Machine-learning estimates, not calculations

At the ML-predicted r²SCAN+rVV10 level, the cubic V3Sn(110)/hcp Os(0001) interface shows an interfacial work of separation of 5.9 J/m2.

At the ML-predicted r²SCAN+rVV10 level, Fm-3m Pb(111) on Fm-3m Fe3Al(111) shows an interfacial work of separation of 2.2 J/m2.

According to ML-predicted r²SCAN+rVV10, Pbcn Rh2O3(100) on 4H SiC(11-20) has an interfacial work of separation of 4.1 J/m2.

According to ML-predicted r²SCAN+rVV10, the β-WP2(111)/cubic BeS(110) interface (remark: this method failed a lab check: work of separation) has an interfacial work of separation of 0.7 J/m2.

According to ML-predicted r²SCAN+rVV10, the cubic SrSe(100)/cubic RbCl(110) interface has an interfacial work of separation of 0.3 J/m2.

According to ML-predicted r²SCAN+rVV10, Pb(111) on Mo5Si3(101) (remark: this method has passed no lab check, and failed one on pairs that react) has an interfacial work of separation of 1.9 J/m2.

According to ML-predicted r²SCAN+rVV10, the CsCl-type TbZn(100)/B2 VTc(110) interface has an interfacial work of separation of 3.6 J/m2.

At the ML-predicted r²SCAN+rVV10 level, the hexagonal Co(10-11)/rhombohedral CaCO3(0001) interface (remark: this method failed a lab check: work of separation) shows an interfacial work of separation of 0.9 J/m2.

According to ML-predicted r²SCAN+rVV10, the cubic LaH2(110)/NaCl-type HoN(100) interface (remark: this method failed a lab check: work of separation) has an interfacial work of separation of 1.1 J/m2.

According to ML-predicted r²SCAN+rVV10, the cubic TiN(100)/tetragonal TiH2(101) interface has an interfacial work of separation of 1.5 J/m2.

According to ML-predicted r²SCAN+rVV10, Fm-3m PtIn2(110) on P6/mmm TiB2(0001) has an interfacial work of separation of 3.6 J/m2.

According to ML-predicted r²SCAN+rVV10, the cubic Li2S(111)/tetragonal YPO4(100) interface has an interfacial work of separation of 0.5 J/m2.

At the ML-predicted r²SCAN+rVV10 level, the CsCl-type PrHg(110)/orthorhombic Ni3B(011) interface shows an interfacial work of separation of 3.4 J/m2.

According to ML-predicted r²SCAN+rVV10, the rhombohedral AgScO2(01-12)/orthorhombic YF3(010) interface has an interfacial work of separation of 0.9 J/m2.

According to ML-predicted r²SCAN+rVV10, the tetragonal Th2N2Te(101)/tetragonal BaTiO3(100) interface has an interfacial work of separation of 2 J/m2.

At the ML-predicted r²SCAN+rVV10 level, Pm-3m YbIn(110) on Pm-3m HfIr3(111) shows an interfacial work of separation of 3.2 J/m2.

At the ML-predicted r²SCAN+rVV10 level, Fm-3m Au(100) on P6/mmm SrAg5(0001) shows an interfacial work of separation of 2.6 J/m2.

According to ML-predicted r²SCAN+rVV10, P42/mnm RuO2(100) on Fm-3m ThN(100) has an interfacial work of separation of 4 J/m2.

According to ML-predicted r²SCAN+rVV10, the 4H SiC(11-20)/rhombohedral MgTiO3(01-12) interface has an interfacial work of separation of 3 J/m2.

At the ML-predicted r²SCAN+rVV10 level, the tetragonal ZrAl3(101)/fcc Pd(110) interface shows an interfacial work of separation of 5.2 J/m2.

According to ML-predicted r²SCAN+rVV10, Fm-3m Ca(111) on Amm2 La4O4Se3(100) (remark: this method failed a lab check: work of separation) has an interfacial work of separation of 1.4 J/m2.

At the ML-predicted r²SCAN+rVV10 level, P4/mmm MnPt(110) on I4/mcm Ir3Si(110) shows an interfacial work of separation of 5.1 J/m2.

According to ML-predicted r²SCAN+rVV10, Fm-3m Al(110) on Pnnm CuSe2(001) has an interfacial work of separation of 1.8 J/m2.

At the ML-predicted r²SCAN+rVV10 level, the tetragonal NbPd3(112)/orthorhombic BaPdS2(110) interface (remark: this method failed a lab check: work of separation) shows an interfacial work of separation of 1.5 J/m2.

According to ML-predicted r²SCAN+rVV10, the cubic HfN(100)/orthorhombic CuTe(001) interface has an interfacial work of separation of 1.4 J/m2.

According to ML-predicted r²SCAN+rVV10, the δ-Ni2Si(100)/monoclinic GdNbO4(010) interface (remark: this method failed a lab check: work of separation) has an interfacial work of separation of 1.3 J/m2.

At the ML-predicted r²SCAN+rVV10 level, the trigonal Ta2C(0001)/cubic LaMg(110) interface shows an interfacial work of separation of 2.9 J/m2.

At the ML-predicted r²SCAN+rVV10 level, the hexagonal Dy(0001)/orthorhombic KO(111) interface (remark: this method failed a lab check: work of separation) shows an interfacial work of separation of 1.2 J/m2.

According to ML-predicted r²SCAN+rVV10, the cubic ScAl3(100)/tetragonal HgI2(001) interface (remark: this method failed a lab check: work of separation) has an interfacial work of separation of 0.9 J/m2.

According to ML-predicted r²SCAN+rVV10, the cubic CdS(110)/orthorhombic BiInO3(100) interface has an interfacial work of separation of 1 J/m2.

At the ML-predicted r²SCAN+rVV10 level, the orthorhombic FeP2(101)/orthorhombic SrZrO3(010) interface shows an interfacial work of separation of 1.8 J/m2.

At the ML-predicted r²SCAN+rVV10 level, the cubic AgBr(100)/hexagonal CdS(10-10) interface shows an interfacial work of separation of 0.6 J/m2.